ML estimates for real and hypothetical materials:

ML-r²SCAN with HSE06 band edges run on WIr in contact with Cd2SeTe(001) (remark: this method failed a lab check) finished: electron barrier = 0.19 eV
ML-r²SCAN and PBEsol+U run on VP4 (C2/c) finished: static dielectric constant = 20.0
ML-r²SCAN+rVV10 run on C12H9Cl2CaN3S (Cc) finished: mean electron effective mass = 5.9 electron masses
ML-r²SCAN+rVV10 run on Ba2Hf6FeCl17 (I4/m, #87) finished: mean electron effective mass = 10.2 electron masses
an ML model of a dielectric-dependent hybrid+SOC run on junction between NaTa0.75Sb0.25O3 and LaAl0.25Sc0.75O3 grown on KTaO3(001) (remark: this method failed a lab check) finished: hole barrier from the first layer into the second = -0.29 eV
ML-r²SCAN+U+rVV10 run on CuFeRh2O5 (Cmcm, #63), (131)-oriented surface finished: surface energy = 1.72 J/m²
ML-r2SCAN run on Sc4S4Br (I4/m, #87) finished: formation energy = -2.05 eV per atom
ML-r²SCAN+rVV10 run on amorphous SnAsTe (atomic ratio Sn:As:Te = 40:28:32) (remark: a learned potential made the glass) finished: Young's modulus = 29.7 GPa
ML-r2SCAN run on amorphous Si–Sc–Zr–O (18.2 at.% Si, 10.2 at.% Sc, 6.7 at.% Zr and 65 at.% O) (remark: a learned potential made the glass) finished: formation energy = -3.21 eV/atom
ML-r2SCAN run on K4SnBi4Sb3 (Cc, #9), temperature: 300 finished: mean lattice thermal conductivity with one isotope of each element at 300 K by the Boltzmann equation in r2SCAN = 0.301 W/(m K)
ML-r2SCAN run on KBa2Sb3O10 (P4/mmm) finished: hole mass = 2.49 m_e
ML-r²SCAN+U+rVV10 run on KMn4Cl9 (I41/a), at 300 K finished: isotopically pure lattice thermal conductivity = 0.78 W/(m K)
ML-r2SCAN run on amorphous SiO2/HfO2 with an oxide layer of 75% Al and 25% Sm (remark: a learned potential made the glass; this method failed a lab check; the HfO2 is largely crystalline) finished: threshold shift = -0.081 V
an ML model of a learned potential run on amorphous Ge49As24S22Se5 finished: density = 4.32 g/cm³
ML-r²SCAN+rVV10 run on amorphous Zr–Al–Hf–Zn–O (13.2 at.% Zr, 11 at.% Al, 7.7 at.% Hf, 4.8 at.% Zn and 63.2 at.% O) (remark: a learned potential made the glass) finished: density = 5.90 g/cm³
ML-r2SCAN run on B solute in hcp Co at 650 K finished: free energy of segregation to grain boundaries = -1.30 eV
ML-r²SCAN+rVV10 run on AlPO4(10-10)/MgO(100) (remark: this method failed a lab check) finished: work of separation = 0.65 J/m²
ML-r2SCAN run on Sc7Te8O24 (R32), (11-20) surface finished: surface energy = 0.49 J/m²
ML-PBEsol run on BaPtAs2 (Cmcm, #63), (010)-oriented surface finished: work function = 4.38 eV
ML-r²SCAN+rVV10 run on RbCaVS4 (P21/m) finished: formation energy = -1.56 eV per atom
ML-r²SCAN+rVV10 run on P-3m1 TiSe2(0001) on I4/mmm Ca4As2O(001) (remark: this method failed a lab check) finished: work of separation = 0.67 J/m²
ML-r²SCAN+rVV10 run on Pt(001)/SiO2(110) (rutile type) (remark: this method failed a lab check) finished: work of separation = 1.06 J/m²
ML-r²SCAN+rVV10 on a learned potential's paths run on Al3GaAs4 (P-421m, #113), migration of the Al interstitial, ion charge: 3, path: the easiest finished: migration barrier = 1.03 eV
ML-r2SCAN run on Li4Sn4Sb2O11 (Pbam, #55), for T = 300 K finished: isotopically pure lattice thermal conductivity = 2.10 W/(m K)